Values estimated by a neural network for materials that may not exist.

We ran ML-DFT-r2SCAN on Cs2ZnNp2O7 (space group I4/mmm, tetragonal) and found that its predicted min. direct gap is 0.93 eV.

When the hexagonal La(0001)/marcasite-type CuSe2(101) interface is calculated with ML-r2SCAN+rVV10, the contact potential across the interface is -1.86 eV.

When RbSnCrO4 (space group Pna21, orthorhombic) is calculated with ML-DFT-r2SCAN, the me* along c is 0.58 m₀.

We ran ML-r2SCAN+rVV10 shifted to the HSE06 gap on SrBeSbH (space group P4/nmm, tetragonal) and found that its c-axis refractive index at 589 nm is 3.32.

When Mg3P2O8 (space group Cmce, orthorhombic) is calculated with ML-DFT-HSE06, the αe is 11.1 Å³ per formula unit.

We ran ML-r2SCAN+rVV10 on SrAu6Te2 (space group Immm, orthorhombic) and found that its reflectivity (650 nm) is 44.6 %.

We ran ML-DFT-r2SCAN on Nb2VB4 (space group Immm, orthorhombic) and found that its crystal density is 6.75 g cm⁻³.

We ran ML-DFT-r2SCAN on AgCuHgSiS4 (space group I-4, tetragonal) and found that its normal-incidence reflectivity from ε∞ is 0.228.

When ZnC2SnN4 (space group Pc) is calculated with ML-DFT-HSE06, the predicted min. direct gap is 3.68 eV.

We ran ML-DFT-r2SCAN on ScSbO4 (space group I41/amd, tetragonal) and found that its vibrational free energy F_vib at T = 50 K is 70.6 meV/atom.

We ran ML-DFT-r2SCAN on In3SiO4 (space group Pm-3m, cubic) and found that its N(EF) is 0.243 per eV per atom.

We ran ML-DFT-r2SCAN on InRuTaO6 (space group P42nm) and found that its largest phonon band gap is 34 1/cm.

When CuHfTeO6 (space group C2/c) (at 300 K) is calculated with ML-DFT-r2SCAN, the median heat-carrier MFP is 22.1 nm.

We ran ML-DFT-r2SCAN on AlAu5Zn3 (space group P-3m1, trigonal) and found that its maximum Drude plasma frequency is 8.02 eV.

When C12H8MnCl2O4 (space group C2/c, monoclinic) is calculated with ML-r2SCAN+rVV10 shifted to the HSE06 gap, the birefringence (λ = 589 nm) is 0.27.

When PuGe2PO7 (space group P-1, triclinic) is calculated with ML-DFT-r2SCAN, the net magnetization is 0.140 T.